Machine-learning estimates, not calculations

compound; space group; system; method; migration barrier [eV]
GaAs; -; Hf_i diffusion, charge state +2; surrogate HSE06; 1.76
ZnS; F-43m, cubic; Li_i diffusion, zinc-blende, charge state +1; ML-r2SCAN; 0.58
ZnSe; -; Ru_i diffusion, charge state +1; ML-estimated HSE06; 0.64
BeO; P63mc, hexagonal; Ti_i diffusion, wurtzite, charge state 0; surrogate r2SCAN; 1.54
Al2O3; R-3c, rhombohedral; Sb_i diffusion, corundum, charge state +1; ML-r2SCAN; 2.26
ZrO2; P42/nmc, tetragonal; Nb_i diffusion, tetragonal, charge state +3; estimated r2SCAN; 2.35
SiC; P63mc; Y migration by the vacancy mechanism, 4H, on C's site, paired with a vacancy of C, charge +1; ML-r2SCAN; 5.25
HfO2; P21/c, monoclinic; vacancy-mediated carbon diffusion on the oxygen sublattice, monoclinic, charge state -2; surrogate HSE06; 3.33